Estimated by a model fitted to DFT

We ran ML-r2SCAN+rVV10 on ZnF2 (100) on top of RuTe2 (110) and found that its work of separation is 0.6 J/m².
We ran ML-r2SCAN+rVV10 on P6/mmm TiB2(10-12) on Pm-3m PbTiO3(100) (remark: this method failed a lab check: work of separation) and found that its work of separation is 2.7 J/m².
We ran ML-r2SCAN+rVV10 on Al (100) on top of CsF (100) (remark: this method failed a lab check: work of separation) and found that its work of separation is 0.3 J/m².
We ran ML-r2SCAN+rVV10 on Nb2C (100) on top of YCu5 (10-10) and found that its work of separation is 3.5 J/m².
We ran ML-r2SCAN+rVV10 on Rh(001) on TaN-ended Ta2N(−12−11) (ε-Fe2N structure) (remark: this method has passed no lab check, and failed one on pairs that react) and found that its work of separation is 5.7 J/m².
When Ti2AlN (10-10) on top of Na (110) is calculated with ML-r2SCAN+rVV10, the work of separation is 0.8 J/m².
We ran ML-r2SCAN+rVV10 on bcc W (111) on top of V5Si3 (110) and found that its work of separation is 5.1 J/m².
When CuCrO2 (1-102) on top of tetragonal PbTiO3 (210) is calculated with ML-r2SCAN+rVV10, the work of separation is 1.4 J/m².
We ran ML-r2SCAN+rVV10 on Pm-3m MgAu(111) on Pnma PbBi2S4(001) (remark: this method failed a lab check: work of separation) and found that its work of separation is 1.1 J/m².
We ran ML-r2SCAN+rVV10 on Zn (0001) on top of Pd3Sn (111) and found that its work of separation is 2.1 J/m².
When TiAl (110) on top of TiC (100) is calculated with ML-r2SCAN+rVV10, the work of separation is 2.8 J/m².
We ran ML-r2SCAN+rVV10 on Na3P (10-10) on top of hexagonal CdSe (0001)B and found that its work of separation is 1.1 J/m².
When PbI2 (0001) [4H polytype] on top of Al5C3N (0001) is calculated with ML-r2SCAN+rVV10, the work of separation is 0.3 J/m².
We ran ML-r2SCAN+rVV10 on NbB2 (0001) on top of ThN (100) and found that its work of separation is 3.4 J/m².
When P213 CoSi(110) on P-4m2 InGaSb2(001) [zincblende (100)] is calculated with ML-r2SCAN+rVV10 (remark: this method failed a lab check: work of separation), the work of separation is 1.3 J/m².
When ThTe (110) on top of SnO2 (110) is calculated with ML-r2SCAN+rVV10 (remark: this method failed a lab check: work of separation), the work of separation is 2.6 J/m².
We ran ML-r2SCAN+rVV10 on MoGe2 (100) on top of AlB2 (10-11) and found that its work of separation is 2 J/m².
We ran ML-r2SCAN+rVV10 on YAg (110) on top of NdNbO4 (010) (remark: this method failed a lab check: work of separation) and found that its work of separation is 1.7 J/m².
When TmTl (111) on top of Bi2GeTe4 (0001) is calculated with ML-r2SCAN+rVV10 (remark: this method failed a lab check: work of separation), the work of separation is 1.8 J/m².
We ran ML-r2SCAN+rVV10 on SrRuO3 (010) on top of Hf5Te4 (110) and found that its work of separation is 2.1 J/m².
We ran ML-r2SCAN+rVV10 on P-6m2 ZrTe(11-20) on P21/c Ag2SiS3(10-1) (remark: this method failed a lab check: work of separation) and found that its work of separation is 1 J/m².
When LiZnP (110) on top of MgTe2 (110) is calculated with ML-r2SCAN+rVV10, the work of separation is 0.8 J/m².
We ran ML-r2SCAN+rVV10 on NdHg (110) on top of ZrSi2 (010) and found that its work of separation is 2.6 J/m².
When Nb5N6 (10-10) on top of Ti5Al2C3 (0001) is calculated with ML-r2SCAN+rVV10, the work of separation is 4.1 J/m².